Surrogate-model predictions

formula & theory & interfacial work of separation [J/m2] \\
\hline
cubic ScAs(100)/cubic HoTl(111) junction & ML-predicted r2SCAN+rVV10 & 1.37 \\